Properties predicted by machine learning for possibly hypothetical materials (not simulated directly):

Compound; Symmetry; Functional; Bulk modulus [GPa]
AlInCsKTe4; Cmc21; ML-r2SCAN+rVV10; 19.8
Pd6La2H; Fm-3m; ML-r2SCAN; 124